Estimated by a model fitted to DFT

P-6m2 WN(10-10) on Im-3m Ir3Ge7(100) was studied in ML-r²SCAN+rVV10, where its interface separation energy equals 1.45 J m-2.
Within ML-r²SCAN+rVV10, Cu(001) on CaWO4(112) (scheelite structure) (remark: this method failed a lab check: a work of adhesion's change between two substrates) is found to have a work of interfacial separation per unit area of 0.78 J m-2.
Within ML-r²SCAN+rVV10, Sb(0001) on a ZrO<sub>2</sub>(−111) (baddeleyite structure) substrate (remark: this method failed a lab check: a work of adhesion's change between two substrates) is found to have a work of interfacial separation per unit area of 0.41 J m-2.
a NbB(010)/RbDyO<sub>2</sub>(10-14) junction was studied in ML-r²SCAN+rVV10 (remark: this method failed a lab check: work of separation), where its interface separation energy equals 1.78 J m-2.
Within ML-r²SCAN+rVV10, a hexagonal NbN(10-10)/Co<sub>2</sub>MnSi(111) junction is found to have an interface separation energy of 3.04 J m-2.
Within ML-r²SCAN+rVV10, a NbIr(101)/ErMg(110) junction is found to have an interface separation energy of 3.34 J m-2.
a LaNi<sub>2</sub>(111)/Pt<sub>2</sub>B(0001) junction was studied in ML-r²SCAN+rVV10, where its interface separation energy equals 3.52 J m-2.
a ScRh<sub>3</sub>(100)/Cu(110) junction was studied in ML-r²SCAN+rVV10, where its interface separation energy equals 3.75 J m-2.
Within ML-r²SCAN+rVV10, a LiPd(10-10)/SiO<sub>2</sub>(100) [P4<sub>1</sub>2<sub>1</sub>2] junction (remark: this method failed a lab check: work of separation) is found to have an interface separation energy of 2.81 J m-2.
a NiGe(101)/Sc<sub>2</sub>C(01-11) junction was studied in ML-r²SCAN+rVV10, where its interface separation energy equals 2.94 J m-2.
Within ML-r²SCAN+rVV10, a KYS<sub>2</sub>(10-11)/Ge<sub>4</sub>As<sub>2</sub>Te<sub>7</sub>(0001) junction is found to have an interface separation energy of 0.23 J m-2.
R-3m RbNdO2(10-14) on F-43m ZnS(110) was studied in ML-r²SCAN+rVV10, where its interface separation energy equals 0.6 J m-2.
a CrO<sub>2</sub>(110)/t-HfO<sub>2</sub>(100) junction was studied in ML-r²SCAN+rVV10 (remark: this method failed a lab check: work of separation), where its interface separation energy equals 1.48 J m-2.
Pm-3m HoTl(111) on Fm-3m PtIn2(111) was studied in ML-r²SCAN+rVV10, where its interface separation energy equals 2.02 J m-2.
an YB<sub>4</sub>(100)/AlAs(111)B junction was studied in ML-r²SCAN+rVV10 (remark: this method failed a lab check: work of separation), where its interface separation energy equals 2.13 J m-2.
Within ML-r²SCAN+rVV10, a CoSi<sub>2</sub>(111)/FePt(001) junction is found to have an interface separation energy of 4.04 J m-2.
P63/mmc Na3P(10-10) on R-3c Fe2O3(0001) was studied in ML-r²SCAN+rVV10, where its interface separation energy equals 2.25 J m-2.
an ErMg(110)/YMg(100) junction was studied in ML-r²SCAN+rVV10, where its interface separation energy equals 2 J m-2.
a TiN(100)/Zn<sub>2</sub>SnO<sub>4</sub>(010) [spinel (110)] junction was studied in ML-r²SCAN+rVV10 (remark: this method failed a lab check: work of separation), where its interface separation energy equals 2.57 J m-2.
Within ML-r²SCAN+rVV10, Fd-3m Ge(111) on P-31m SrSb2O6(10-11) is found to have an interface separation energy of 1.46 J m-2.
a SnTe(111)/CuBr(111)A junction was studied in ML-r²SCAN+rVV10, where its interface separation energy equals 0.39 J m-2.
Within ML-r²SCAN+rVV10, a CaTi<sub>2</sub>O<sub>4</sub>(010)/Ca<sub>2</sub>Ge(100) junction (remark: this method failed a lab check: work of separation) is found to have an interface separation energy of 1.53 J m-2.
Cu<sub>3</sub>Au(111) on a Ta<sub>2</sub>B(101) (CuAl2 type) substrate was studied in ML-r²SCAN+rVV10 (remark: this method has passed no lab check, and failed one on pairs that react), where its work of interfacial separation per unit area equals 3.98 J m-2.
Fm-3m RbBr(100) on I-42m Cu2WS4(001) was studied in ML-r²SCAN+rVV10, where its interface separation energy equals 0.17 J m-2.